# ML estimates for possibly hypothetical materials (not calculations)

When the potassium–osmium anti-site defect pair in K₃OsNb₂O₉ (P3̄m1) (charge: 0) is calculated with ML-r²SCAN, the formation energy of a close antisite pair is 6.63 eV. When the aluminum–magnesium anti-site defect pair in Mg₅Al₃ (I4/mcm) (charge: 0) is calculated with ML-r²SCAN, the formation energy of a close antisite pair is 0.40 eV. We ran ML-r2SCAN+rVV10 on the arsenic–tellurium anti-site defect pair in GeAsTe₃ (R3̄) (charge: 0) and found that its formation energy of a close antisite pair is 0.53 eV. We ran ML-r²SCAN on Ni and Si on each other's sites in Sc3Ni2Si3 (Cmcm) (charge: 0) and found that its formation energy of a close antisite pair is 1.60 eV. When the platinum–strontium anti-site defect pair in SrPt₄Bi₆ (C2/c) (charge: 0) is calculated with ML-r²SCAN, the formation energy of a close antisite pair is 3.37 eV. We ran ML-r²SCAN on the zinc–scandium anti-site defect pair in Zn₃ScN₃ (R3m) (charge: 0) and found that its formation energy of a close antisite pair is 0.95 eV. We ran ML-r2SCAN+rVV10 on the nitrogen–antimony anti-site defect pair in Al₄Sb₃N (P4̄3m) (charge: 0) and found that its formation energy of a close antisite pair is 2.01 eV. When the magnesium–iridium anti-site defect pair in La₂Mg₁₀SiTcIr₂ (P4/mmm) (charge: 0) is calculated with ML-r²SCAN, the formation energy of a close antisite pair is 1.59 eV. We ran ML-r²SCAN on the copper–bismuth anti-site defect pair in Bi₂CuO₄ (Cmce) (charge: 0) and found that its formation energy of a close antisite pair is 1.92 eV. When the germanium–silicon anti-site defect pair in S₄GeSi₃ (P2₁/m) (charge: 0) is calculated with ML-r²SCAN, the formation energy of a close antisite pair is 0.25 eV. When Ag and Lu on each other's sites in BaLuAgTe3 (Cc) (charge: 0) is calculated with ML-r²SCAN, the formation energy of a close antisite pair is 1.42 eV. When Si and Mn on each other's sites in MnCoSi4 (Cmce) (charge: 0) is calculated with ML-r²SCAN, the formation energy of a close antisite pair is 3.01 eV. When the zinc–tin anti-site defect pair in V₆ZnSn (Pbam) (charge: 0) is calculated with ML-r²SCAN, the formation energy of a close antisite pair is 0.15 eV. We ran ML-r²SCAN on Si and Cu on each other's sites in Cu8Al2Si (C2/m) (charge: 0) and found that its formation energy of a close antisite pair is 0.47 eV. We ran ML-r²SCAN on the lanthanum–aluminum anti-site defect pair in LaFeAl₁₁ (C2/m) (charge: 0) and found that its formation energy of a close antisite pair is 2.52 eV. When the fluorine–sulfur anti-site defect pair in YSF (P4/nmm) (charge: 0) is calculated with ML-r²SCAN, the formation energy of a close antisite pair is 2.22 eV.